Output of a DFT surrogate (not simulated directly):

1. bilayer TaSe2Cl2: ML-r2SCAN+rVV10 (remark: this method failed a lab check) work of adhesion 0.23 J/m^2
2. bilayer Sr2FeO3Cl: ML-r2SCAN+rVV10 (remark: this method failed a lab check) work of adhesion 0.35 J/m^2
3. bilayer SiP2S6: ML-r2SCAN+rVV10 (remark: this method failed a lab check) work of adhesion 0.26 J/m^2
4. bilayer TaS3: ML-r2SCAN+rVV10 (remark: this method failed a lab check) work of adhesion 0.34 J/m^2